# Surrogate-model predictions (not first-principles results)

Q: What does ML-r2SCAN+rVV10 give for the (110) surface of In3CdTe4 in Pm-3m?
A: The work function is 4.46 eV.

Task: estimate the ML-DFT-r2SCAN result for P₅Pd₂Tl₅ (312̄) in C2/m, no. 12.
Answer: work function 4.15 eV

Q: What does ML-DFT-PBEsol give for YFeBN (112) in P4/nmm, no. 129?
A: The work function is 3.21 eV.

Q: What does ML-DFT-r2SCAN give for Y₆Rh₈Ir₈Pt₇ (110) in Fm3̄m, no. 225?
A: The work function is 4.17 eV.

Task: estimate the ML-DFT-r2SCAN result for Y₂ZrIn₂Se (101̄1) in P6₃/mmc, no. 194.
Answer: work function 3.47 eV

Q: What does ML-DFT-r2SCAN give for ZrNb₃Al₂C₂ (001) in Cm, no. 8?
A: The work function is 3.98 eV.

Task: estimate the ML-DFT-r2SCAN result for SrGe₃Ga₂ (111) in Pnma, no. 62.
Answer: work function 3.78 eV

Q: What does ML-DFT-r2SCAN give for Y₃As₂P (101̄0) in P3̄m1, no. 164?
A: The work function is 3.56 eV.

Q: What does ML-DFT-r2SCAN give for WSr (101̄7) in P6₃/mmc, no. 194?
A: The work function is 2.54 eV.

Task: estimate the ML-DFT-r2SCAN result for La₃PdPt₂ (101̄4) in R3̄c, no. 167.
Answer: work function 2.77 eV

Task: estimate the ML-DFT-PBEsol result for TiV₂C₃ (101̄0) in P3̄m1, no. 164.
Answer: work function 3.85 eV

Q: What does ML-r2SCAN+D4 give for KCoU₂S₄ (001) in Cmcm, no. 63?
A: The work function is 3.46 eV.

Q: What does ML-DFT-r2SCAN give for the (114) surface of Ca3Sb4 in Cmcm?
A: The work function is 3.96 eV.

Task: estimate the ML-DFT-r2SCAN result for V₂AgGa₂ (210) in P4/mbm, no. 127.
Answer: work function 4.42 eV

Q: What does ML-DFT-r2SCAN give for the (010) surface of TiNb2C in C2221?
A: The work function is 3.73 eV.

Task: estimate the ML-DFT-r2SCAN result for BaIr₄Bi₁₂ (310) in Im3̄, no. 204.
Answer: work function 4.00 eV